This document contains no calculations or measurements, only machine-learned estimates of what each named method would give. Some random noise has been added.

Within the surrogate HSE06 approximation, the interstitial trapping energy for the defect in Ge made by adding an extra vanadium atom between lattice sites to a complex of one vacancy and two C on adjoining lattice sites (remark: all defects neutral) takes the value 5.1 eV.
In the surrogate HSE06 description of a complex of beryllium on the germanium site and hafnium on the silicon site (BeGe–HfSi) in zinc-blende Si0.5Ge0.5 (an ordered alloy), the binding energy Eb for neutral defects (positive if bound) is 0.9 eV.
In the case of the copper–oxygen complex (CuSi–OGe) in zinc blende SiGe (ordered alloy structure), the binding energy (positive if they attract) (between neutral defects) from surrogate HSE06 is about 1.57 eV.
With surrogate HSE06, the complex binding energy for neutral defects (positive means attraction) for the hydrogen–platinum complex (H$_\text{Si}$–Pt$_\text{i}$) in zinc-blende SiGe (F$\bar{4}$3m, compositionally ordered alloy) is about 2.97 eV.
The surrogate HSE06 functional places the attachment energy (one extra neutral interstitial joining a neutral cluster, positive if bound) for one nitrogen atom in an interstitial position added to the dopant-decorated vacancy Ga2V in Ge at 4.37 eV.
